At the ML-r²SCAN+U level, ZnCoF6 (R-3, no. 148) (remark: without LO-TO splitting) shows a highest-frequency Γ mode without LO–TO splitting of 629 cm-1.
According to ML-r2SCAN, Sr2PtS3F2 (I4/m) (remark: without LO-TO splitting) has a highest-frequency Γ mode without LO–TO splitting of 412 cm-1.
At the ML-r2SCAN level, CaSc4O7 (Cmcm, no. 63) (remark: without LO-TO splitting) shows a highest-frequency Γ mode without LO–TO splitting of 715 cm-1.
At the ML-r2SCAN level, BiErO3 (R3c, no. 161) (remark: without LO-TO splitting) shows a highest-frequency Γ mode without LO–TO splitting of 626 cm-1.